Estimated by a model fitted to DFT

Calculations on W migration by the vacancy mechanism in SiC (P63mc) (4H, on Si's site, paired with a vacancy of Si, charge +2) with ML-estimated r2SCAN yield a migration barrier of 5.43 eV.

With ML-predicted r2SCAN, we obtain for vacancy-assisted diffusion of substitutional bismuth on titanium sites in C54 titanium disilicide (Fddd, orthorhombic) a migration barrier of 4.35 eV.

With estimated r2SCAN, we obtain for N migration by the interstitial mechanism in ZrO2 (P21/c) (monoclinic, charge -1) a migration barrier of 2.01 eV.

Calculations on Ge migration by the interstitial mechanism in Cu2O (Pn-3m) (cuprite, charge 0) with ML-estimated HSE06 yield a migration barrier of 0.48 eV.

Calculations on N_i migration in zircon-type hafnium silicate (I41/amd, tetragonal) (1+ charge state) with ML-estimated r2SCAN yield a migration barrier of 1.89 eV.

Calculations on F migration by the vacancy mechanism in ZnSe (F-43m) (zinc-blende, on Se's site, paired with a vacancy of Se, charge +1) with ML-predicted HSE06 yield a migration barrier of 2.18 eV.

With surrogate r2SCAN, we obtain for vacancy-assisted diffusion of substitutional hydrogen on tantalum sites in rock salt tantalum carbide (Fm-3m, cubic) a migration barrier of 3.46 eV.

Calculations on B_i migration in bixbyite scandia (Ia-3, cubic) (1+ charge state) with estimated HSE06 yield a migration barrier of 1.54 eV.

With surrogate r2SCAN, we obtain for interstitial vanadium diffusion in wurtzite aluminum nitride (P63mc, hexagonal) (1+ charge state) a migration barrier of 2.06 eV.

Calculations on Br_i migration in zircon-type ZrSiO4 (I41/amd, tetragonal) (1- charge state) with surrogate HSE06 yield a migration barrier of 0.14 eV.

With estimated HSE06, we obtain for P_i migration in zinc blende aluminum arsenide (F-43m, cubic) (1+ charge state) a migration barrier of 0.96 eV.

With surrogate r2SCAN, we obtain for Cr migration by the interstitial mechanism in BN (F-43m) (zinc-blende, charge +1) a migration barrier of 2.15 eV.

Calculations on Nb migration by the vacancy mechanism in Y2O3 (Ia-3) (bixbyite, on Y's site, paired with a vacancy of Y, charge -1) with ML-r2SCAN yield a migration barrier of 3.3 eV.

With ML-estimated HSE06, we obtain for vacancy-assisted diffusion of substitutional sulfur on oxygen sites in rutile tin dioxide (P42/mnm, tetragonal) (neutral charge state) a migration barrier of 3.21 eV.

With ML-r2SCAN, we obtain for vacancy-assisted diffusion of substitutional nickel on silicon sites in diamond-cubic silicon (Fd-3m, cubic) (neutral charge state) a migration barrier of 1.21 eV.

With estimated HSE06, we obtain for N_i migration in β-gallium(III) oxide (C2/m, monoclinic) (1- charge state) a migration barrier of 1.47 eV.

Calculations on Cd_i migration in rock salt magnesium oxide (Fm-3m, cubic) (2+ charge state) with estimated r2SCAN yield a migration barrier of 0.99 eV.

Calculations on Br_i migration in rhombohedral LAO (R-3c, rhombohedral) (3+ charge state) with ML-predicted HSE06 yield a migration barrier of 2.04 eV.

With ML-estimated HSE06, we obtain for vacancy-assisted diffusion of substitutional carbon on nitrogen sites in orthorhombic disilicon dinitride oxide (Cmc21, orthorhombic) (neutral charge state) a migration barrier of 4.6 eV.

With ML-r2SCAN, we obtain for vacancy-assisted diffusion of substitutional niobium on carbon sites in diamond-cubic carbon (Fd-3m, cubic) (1- charge state) a migration barrier of 9.04 eV.

Calculations on vacancy-assisted diffusion of substitutional manganese on indium sites in zinc blende indium phosphide (F-43m, cubic) (1+ charge state) with estimated r2SCAN yield a migration barrier of 2.06 eV.

Calculations on Fe_i migration in zinc blende gallium arsenide (F-43m, cubic) (neutral charge state) with surrogate r2SCAN yield a migration barrier of 0.54 eV.

With estimated r2SCAN, we obtain for Au_i migration in zinc blende gallium phosphide (F-43m, cubic) (1+ charge state) a migration barrier of 0.51 eV.

With ML-predicted HSE06, we obtain for vacancy-assisted diffusion of substitutional copper on zinc sites in zinc blende ZnTe (F-43m, cubic) (3- charge state) a migration barrier of 1.28 eV.

Calculations on Y migration by the vacancy mechanism in Nb (Im-3m) (bcc, on Nb's site, paired with a vacancy of Nb) with estimated r2SCAN yield a migration barrier of 1.14 eV.

Calculations on vacancy-assisted diffusion of substitutional antimony on silver sites in fcc silver (Fm-3m, cubic) with ML-r2SCAN yield a migration barrier of 0.56 eV.

Calculations on I_i migration in β-silicon nitride (P63/m, hexagonal) (1- charge state) with surrogate r2SCAN yield a migration barrier of 0.11 eV.

With surrogate r2SCAN, we obtain for vacancy-assisted diffusion of substitutional beryllium on yttrium sites in rhombohedral yttrium oxyfluoride (R-3m, rhombohedral) (4- charge state) a migration barrier of 2.52 eV.

Calculations on Hf_i migration in zinc blende ZnS (F-43m, cubic) (3+ charge state) with surrogate r2SCAN yield a migration barrier of 1.49 eV.

Calculations on Ba_i migration in bixbyite indium(III) oxide (Ia-3, cubic) (2+ charge state) with surrogate r2SCAN yield a migration barrier of 1.99 eV.

Calculations on Zr migration by the vacancy mechanism in GaSb (F-43m) (zinc-blende, on Ga's site, paired with a vacancy of Ga, charge -2) with ML-r2SCAN yield a migration barrier of 1.87 eV.

Calculations on Nb migration by the interstitial mechanism in CaF2 (Fm-3m) (fluorite-type, charge +1) with estimated r2SCAN yield a migration barrier of 1.78 eV.